Rough figures, taken from calculations and perturbed at random

approximate DFT (r2SCAN) gives Fe migration by the interstitial mechanism in AlAs (space group F-43m) (zinc-blende, charge 0, unpaired electrons: 2) a barrier to long-range migration in three dimensions of 0.42 eV.

approximate DFT (r2SCAN) gives migration of the Ni interstitial in zinc-blende BAs (space group F4̄3m, #216) (charge state 0) a barrier to long-range migration in three dimensions of 1.14 eV.

approximate hybrid DFT (HSE06) gives migration of the Ag interstitial in hexagonal BN (space group P6₃/mmc, #194) (charge state +1) a migration energy barrier E_m parallel to the (0 0 1) plane of 0.71 eV.

approximate DFT (r2SCAN) gives migration of the Sb interstitial in rhombohedral LiTaO₃ (space group R3c, #161) (charge state +5) a migration energy barrier E_m parallel to the (0 0 1) plane of 4.07 eV.

approximate DFT (r2SCAN) predicts that Ge migration by the interstitial mechanism in AlN (space group P63mc) (wurtzite, charge 0) has a migration energy barrier E_m parallel to the (0 0 1) plane of 1.02 eV.

approximate DFT (r2SCAN) predicts that Zr migration by the vacancy mechanism in Al2O3 (space group R-3c) (corundum, on Al's site, paired with a vacancy of Al, charge -2) has a barrier to long-range migration in three dimensions of 2.83 eV.

approximate DFT (r2SCAN) gives migration of the P interstitial in β-Si₃N₄ (space group P6₃/m, #176) (charge state -1) a migration energy barrier along the [0 0 1] direction of 0.56 eV.

approximate DFT (r2SCAN) gives migration of the Ti interstitial in Ge (charge state +1, unpaired electrons: 3) a barrier to long-range migration in three dimensions of 1.31 eV.

approximate DFT (r2SCAN) gives Cl migration by the interstitial mechanism in Si (space group Fd-3m) (diamond-cubic, charge +1) (remark: The program warned of excitonic_instability at the lowest form or on the highest hop, so an electronic state may not be the lowest; At the highest saddle the closed shell isn't the lowest electronic state) a barrier to long-range migration in three dimensions of 2.05 eV.

approximate DFT (r2SCAN) gives migration of the F interstitial in rhombohedral LaAlO₃ (space group R3̄c, #167) (charge state -1) a barrier to long-range migration in three dimensions of 0.33 eV.

approximate DFT (r2SCAN) gives migration of the Mn interstitial in monoclinic ZrO₂ (space group P2₁/c, #14) (charge state +2, unpaired electrons: 3) (remark: If the spin changes on the way, to 5 unpaired electrons, the barrier in r2SCAN could be as low as 2.84 eV; If the spin changes on the way, to 5 unpaired electrons, the barrier in HSE06 could be as low as 2.46 eV) a migration energy barrier along the [1 0 1] direction of 3.04 eV.

approximate hybrid DFT (HSE06) predicts that migration of the Sn interstitial in β-Ga₂O₃ (space group C2/m, #12) (charge state +4) (remark: r2SCAN's barrier changed by +0.36 eV from the smaller supercell to the larger, so it may not be converged in the cell's size; In r2SCAN a form with the displaced host atom further from the guest, or the host further rearranged, lies up to 0.5 eV below the lowest compact form) has a migration energy barrier along the [0 0 1] direction of 0.39 eV.

approximate DFT (r2SCAN) gives K migration by the interstitial mechanism in La2O3 (space group P-3m1) (hexagonal, charge +1) a migration energy barrier E_m parallel to the (0 0 1) plane of 1.09 eV.

approximate DFT (r2SCAN) predicts that Al migration by the interstitial mechanism in InP (space group F-43m) (zinc-blende, charge +1) has a barrier to long-range migration in three dimensions of 0.86 eV.

approximate DFT (r2SCAN) predicts that migration of the F interstitial in ZnTe (charge state -1) has a barrier to long-range migration in three dimensions of 0.82 eV.

approximate DFT (r2SCAN) gives Ti migration by the interstitial mechanism in GaAs (space group F-43m) (zinc-blende, charge +1, unpaired electrons: 3) a barrier to long-range migration in three dimensions of 0.78 eV.

approximate hybrid DFT (HSE06) predicts that migration of the H interstitial in bulk 2H-WS₂ (space group P6₃/mmc, #194) (charge state -1) (remark: r2SCAN's barrier changed by -0.10 eV from the smaller supercell to the larger, so it may not be converged in the cell's size) has a migration energy barrier E_m parallel to the (0 0 1) plane of 0.49 eV.

approximate DFT (r2SCAN) gives Y migration by the vacancy mechanism in HfO2 (space group P21/c) (monoclinic, on Hf's site, paired with a vacancy of Hf, charge -5) (remark: The guest and the vacancy have formal charges of one sign, so they may repel, and be kept together only by the definition) a migration energy barrier along the [0 0 1] direction of 2.53 eV.

approximate DFT (r2SCAN) gives migration of the F interstitial in rock-salt ZrN (space group Fm3̄m, #225) a barrier to long-range migration in three dimensions of 1.72 eV.